MoSe10Ta3V [R3m, no. 160] by ML-r²SCAN+rVV10 => second-order elastic constant C13 11 GPa
CNTi2 [Amm2, no. 38] by ML-r2SCAN meta-GGA => second-order elastic constant C13 137 GPa